RbHSi2O5(001) surface (Pnma), from the bulk band edges
functional: ML-HSE06
VBM depth below vacuum: 6.92 eV

C9H14CdKN3O10(110) surface (P-1), from the bulk band edges
functional: ML-HSE06
VBM depth below vacuum: 6.94 eV

Li14MnN5(010) surface (Cmcm), from the bulk band edges
functional: ML-r2SCAN
VBM depth below vacuum: 2.55 eV

Mg4Se3Te(010) surface (Pmn21), from the bulk band edges
functional: ML-HSE06
VBM depth below vacuum: 6.64 eV

AgMnInTe3(001) surface (Cm), from the bulk band edges
functional: ML-HSE06
VBM depth below vacuum: 5.74 eV

SrCaHf2O6 (Imm2), (010) surface, from the bulk band edges
functional: ML-HSE06
VBM depth below vacuum: 6.72 eV

IrGeO3(011) surface (P2/c), from the bulk band edges
functional: ML-r2SCAN
VBM depth below vacuum: 5.47 eV

Ba4ZrTe6 (R-3c), (01-11) surface, from the bulk band edges
functional: ML-r2SCAN
VBM depth below vacuum: 4.28 eV